Surrogate-model predictions

With surrogate r2SCAN+rVV10, we obtain for the cubic HoTl(111)/trigonal SrGeTeO₆(0001) interface (remark: this method failed a lab check: work of separation) a work of separation of 2.51 J/m². With surrogate r2SCAN+rVV10, we obtain for the orthorhombic BaPd(010)/cubic NaBr(110) interface (remark: this method failed a lab check: work of separation) a work of separation of 0.35 J/m². Calculations on the monoclinic CoGe(001)/cubic Cu₃Au(100) interface with surrogate r2SCAN+rVV10 yield a work of separation of 3.47 J/m². Calculations on P4mm PbTiO3(100) on P4/nmm Bi2OS2(001) with surrogate r2SCAN+rVV10 yield a work of separation of 1.21 J/m². With surrogate r2SCAN+rVV10, we obtain for the orthorhombic HfSi₂(001)/tetragonal SnO₂(110) interface (remark: this method failed a lab check: work of separation) a work of separation of 1.87 J/m². With surrogate r2SCAN+rVV10, we obtain for the orthorhombic Cu₂GeTe₃(010)/rhombohedral InSe(0001) interface (remark: this method failed a lab check: work of separation) a work of separation of 0.21 J/m². With surrogate r2SCAN+rVV10, we obtain for the rhombohedral Pt₂Te₃(0001)/α-Ti₂Se(100) interface a work of separation of 1.63 J/m². Calculations on the cubic MgPd(100)/cubic NbO(100) interface with surrogate r2SCAN+rVV10 yield a work of separation of 3.28 J/m².